1. tetragonal intermetallic Hf4VRh3 (#123): ML-r2SCAN predicted energy gap 0.00 eV
2. film of CsS(010) [Immm] on Bi2Se3(0001) [R-3m]: ML-r2SCAN+rVV10 (remark: this method failed a lab check) work of separation W_sep 0.27 J/m^2
3. triclinic CrSnSc2O6 (#2): ML-r2SCAN+U shear modulus 70 GPa
4. tetragonal intermetallic Au2CdZn(102) (#123): ML-r2SCAN+rVV10 specific surface energy 1.03 J/m^2
5. low-temperature Ru2Ge3, Ni_Ge: ML-HSE06 (remark: further charges may be stable) E(0/-) - E_VBM 0.15 eV
6. NiMnRuO4 (Pmmm): ML-HSE06 high-frequency dielectric constant 6.67
7. Pd(100)/BiOBr monolayer junction: ML-r2SCAN+rVV10 with HSE06 band edges (remark: this method failed a lab check) barrier height ΦBn -0.23 eV
8. a-Fe8Te78In14: ML-r2SCAN with HSE06's shift (remark: a learned potential made the glass; this method failed a lab check) predicted optical band gap (Tauc) 0.69 eV
9. Sr(001) on top of SiO2(100) (rutile type): ML-r2SCAN+rVV10 with HSE06 band edges barrier height ΦBn 1.29 eV
10. orthorhombic gadolinium iron copper oxide (GdFeCu3O6) (#62): ML-r2SCAN+U bulk elastic modulus 155 GPa
11. film of Mo3Ge(100) [Pm-3n] on Ge2Sb2Te5(0001) [P-3m1]: ML-r2SCAN+rVV10 (remark: this method failed a lab check) work of separation W_sep 1.91 J/m^2
12. orthorhombic tungsten gallium germanide (WGaGe) (#22): ML-r2SCAN predicted energy gap 0.00 eV